# Properties predicted by machine learning for known or invented materials (not first-principles results)

With ML-r2SCAN+rVV10 with HSE06 band edges, we obtain for the ThO₂(110) (fluorite type)/Au(001) interface an Ec − EF at the interface of 4.01 eV.

With an ML model of a dielectric-dependent hybrid + SOC, we obtain for a β-Al₁.₂₅In₀.₅Ga₀.₂₅O₃/β-Ga₂O₃ heterostructure, coherently strained to (001)-oriented β-Al₀.₅Ga₁.₅O₃ (remark: this method failed a lab check) a conduction-band offset (β-Ga₂O₃ minus β-Al₁.₂₅In₀.₅Ga₀.₂₅O₃) of -0.39 eV.

With ML-r2SCAN, we obtain for trigonal W₂MoSe₂S₄ [P3m1] a bulk elastic modulus of 44.0 GPa.

With ML-r2SCAN+rVV10, we obtain for the (110) monoclinic RbScH₂V₂O₈ surface [C2/c] a γ_surf of 0.54 J m-2.